Surrogate-model predictions

Within ML-predicted HSE06, a Be_i interstitial beside a W atom occupying a Hf site in monoclinic HfO2 [P21/c] is found to have a binding energy associated with W_Hf(-1) + Be_i(0) → W_Hf–Be_i(-1) of 0.76 eV.

Substitutional niobium on the zirconium sublattice next to a tantalum atom occupying a zirconium site in monoclinic ZrO2 was studied in estimated HSE06, where its energy released by the reaction Nb_Zr(0) + Ta_Zr(+1) → Nb_Zr–Ta_Zr(+1) equals 0.06 eV.

Within ML-HSE06, Ag on Si's site next to Be on Si's site in 4H-SiC is found to have a neutral-state association energy of 0.99 eV.

A defect pair of manganese substituting for gallium and interstitial vanadium in wurtzite gallium nitride was studied in ML-estimated DFT-HSE06, where its binding energy for EF at the VBM (positive means attraction) equals -0.66 eV.

Within surrogate HSE06, the Sb_Ga-V_Ga complex in monoclinic Ga2O3 is found to have a binding energy evaluated at the conduction band's bottom of 1.09 eV.